ML-r2SCAN gives CaNbSbO₆ in P3̄1c an average electron effective mass of 1.03 m0.
an ML model of a learned potential gives a-Se₀.₅₄Te₀.₂₂Sb₀.₁₅Si₀.₀₉ a density of 4.69 g/cc.
ML-r2SCAN+rVV10 with HSE06 band edges predicts that the cubic cobalt disilicide (110)/tetragonal barium titanate (110) contact (remark: this method failed a lab check) has an n-type SBH of 0.02 eV.
an ML model of a learned potential predicts that amorphous Ta56Si38Al6 oxide has a density of 4.81 g/cc.
ML-r2SCAN with HSE06 band edges gives N on C's site in ScAl3C3 in P63/mmc (in the growth that favours it most) (remark: further charges may be stable) a formation energy with the Fermi level at midgap of -0.08 eV.
ML-r2SCAN gives vanadium in nickel at 550 K a grain-boundary segregation free energy ΔG_seg of -0.19 eV.
ML-r2SCAN+rVV10 gives TeSO₆ in C2/m a compression modulus of 56 GPa.
ML-r2SCAN+rVV10 predicts that Ti₄Si₃S₂O₂₀ in I4̄2d has an average electron effective mass of 10.9 m0.
ML-r2SCAN+rVV10 with HSE06 band edges predicts that a film of aluminum (111) on sodium chloride (001) (rock salt structure) has an n-type SBH of 2.82 eV.
ML-r2SCAN+rVV10 predicts that C₂₂H₂₆BeP₈O₆ in P1̄ has a mh* of 10.2 m0.
ML-r2SCAN+D4 predicts that Mg₂As₂Se₂S in R3̄m has an enthalpy of formation of -0.90 eV/atom.
ML-r2SCAN+rVV10 predicts that the (102) surface of Bi2Sb2AsP3 in Fmm2 has a γ_surf of 0.52 J/m2.
ML-HSE06 gives BaSr₂Ir₂PtF₁₈ in R3̄ an estimated energy band gap of 2.34 eV.
ML-r2SCAN gives NbFePdAs in F4̄3m a Drude plasma energy ħΩ_p of 2.19 eV.
ML-r2SCAN+rVV10 gives Ba₂ZrSeS₃ (123) in Immm an ionization potential (IP) of 5.23 eV.
ML-r2SCAN gives B in Ni at 550 K a grain-boundary segregation free energy ΔG_seg of -1.63 eV.
ML-r2SCAN predicts that thallium in tantalum at 500 K has a grain-boundary segregation free energy ΔG_seg of -0.54 eV.
ML-HSE06 with spin–orbit coupling gives In0.0625Al0.875Ga0.0625As/In0.125Al0.875As0.6875P0.3125 on GaAs(110) (remark: this method failed a lab check) a band offset CBM(In₀.₁₂₅Al₀.₈₇₅As₀.₆₈₇₅P₀.₃₁₂₅) − CBM(In₀.₀₆₂₅Al₀.₈₇₅Ga₀.₀₆₂₅As) of -0.08 eV.
ML-r2SCAN gives Mg₆NiSc₂ in P4₂/mnm a Drude plasma energy ħΩ_p of 3.38 eV.
ML-r2SCAN0 gives NaMgP in F-43m (remark: without LO-TO splitting) a highest-frequency Γ mode without LO–TO splitting of 298 cm⁻¹.
ML-r2SCAN+rVV10 gives amorphous As14Si38Bi48 (remark: a learned potential made the glass) a ΔEf of 0.13 eV/atom.
ML-r2SCAN+rVV10 predicts that a-Se₀.₄₄Ge₀.₂₈Al₀.₂₈ (remark: a learned potential made the glass) has a density of 4.23 g/cc.
ML-r2SCAN gives VPd (100) in Cmmm a γ_surf of 2.03 J/m2.
ML-r2SCAN predicts that MoPt₃ (011) in Pmmn has a γ_surf of 2.21 J/m2.